Values estimated by a neural network for known or invented materials (not first-principles results):

Calculations on Sc₃P₅H₁₀Ir₂O₃₀ (P1̄) with ML-DFT-HSE06 yield a predicted band gap of 2.34 eV.
With ML-G0W0 with spin-orbit coupling, we obtain for Zn4Cd2InGa2Ag3S12 (I-42m) a predicted band gap of 2.36 eV.
With ML-G0W0 with spin-orbit coupling, we obtain for B₇C₂N₇ (Cm) a predicted band gap of 3.97 eV.
With ML-DFT-HSE06, we obtain for Mg₆Pa₃MnAlO₁₆ (C2/m) a predicted band gap of 3.14 eV.
Calculations on PbGaNbO₆ (lead gallium niobium oxide) (P4₂nm) with ML-DFT-HSE06 yield a predicted band gap of 2.70 eV.
Calculations on Na₄Sn₄Po₃Se₃ (C2/c) with ML-DFT-HSE06 yield a predicted band gap of 0.77 eV.
With ML-DFT-HSE06, we obtain for Ba₃As₂ (barium arsenide) (P3̄m1) a predicted band gap of 0.95 eV.
Calculations on Li₂Ti₄N₅ (lithium titanium nitride) (C2/m) with ML-DFT-HSE06 yield a predicted band gap of 0.00 eV.
Calculations on Tl₇AlAs₈ (thallium aluminum arsenide) (Pbam) with ML-DFT-HSE06 yield a predicted band gap of 0.00 eV.
With ML-DFT-HSE06, we obtain for intermetallic ScPtCu₄ (F4̄3m) a predicted band gap of 0.00 eV.
Calculations on CsBa2Cl5 (Immm) with ML-DFT-HSE06 yield a predicted band gap of 5.91 eV.
With ML-DD-r2SCANH with spin-orbit coupling, we obtain for La3GdCu2O8 (P42212) a predicted band gap of 3.07 eV.
Calculations on SiSb (Cm) with ML-DFT-HSE06 yield a predicted band gap of 1.03 eV.
Calculations on AgZn₄As₃ (silver zinc arsenide) (R3̄m) with ML-GW (G0W0 from r2SCAN) yield a predicted band gap of 0.31 eV.
With ML-G0W0 with spin-orbit coupling, we obtain for TeSeO₅ (P1̄) a predicted band gap of 4.41 eV.
Calculations on ZnTl2SiP4 (I-42m) with ML-G0W0 with spin-orbit coupling yield a predicted band gap of 0.97 eV.
Calculations on Zn₃(BO₃)₂ (Pnnm) with ML-DFT-HSE06 yield a predicted band gap of 4.84 eV.
Calculations on SrLa2CoO6 (P213) with ML-DFT-HSE06 yield a predicted band gap of 2.91 eV.
Calculations on NaEuS₂ (sodium europium sulfide) (R3̄m) with ML-DFT-HSE06 yield a predicted band gap of 1.08 eV.
With ML-DFT-HSE06, we obtain for Ti₇SiO₁₆ (Pc) a predicted band gap of 3.86 eV.
Calculations on BaHgCr₂O₈ (barium mercury chromium oxide) (P1̄) with ML-DFT-HSE06 yield a predicted band gap of 3.44 eV.
Calculations on BaGe₄O₉ (C2) with ML-DD-r2SCANH with spin-orbit coupling yield a predicted band gap of 6.75 eV.
With ML-DFT-HSE06, we obtain for NaInZrTeSe₆ (C2) a predicted band gap of 1.45 eV.
With ML-DFT-HSE06, we obtain for C₂H₁₀N₂Nd₂O₁₆S₄ (P1̄) (remark: 4f levels left out) a predicted band gap of 7.45 eV.
With ML-G0W0 with spin-orbit coupling, we obtain for Ga2SeO (R3m) a predicted band gap of 2.06 eV.
With ML-DFT-HSE06, we obtain for Cu₄Ru₂S (copper ruthenium sulfide) (C2/m) a predicted band gap of 0.00 eV.
Calculations on CsNbTe₃ (cesium niobium telluride) (P6₃mc) with ML-HSEsol yield a predicted band gap of 0.00 eV.
Calculations on Ge₄BiSe₄ (P3m1) with ML-DFT-HSE06 yield a predicted band gap of 0.00 eV.
With ML-DFT-HSE06, we obtain for NaSrBV₂O₈ (Cc) a predicted band gap of 4.84 eV.
With ML-DFT-HSE06, we obtain for AlIrNb₂O₈ (aluminum iridium niobium oxide) (Cmm2) a predicted band gap of 2.04 eV.
With ML-DD-r2SCANH, we obtain for Na₂Se (sodium selenide) (I4₁/amd) a predicted band gap of 4.06 eV.
Calculations on Cu₃(P₂O₇)₂ (P3m1) with ML-DFT-HSE06 yield a predicted band gap of 0.18 eV.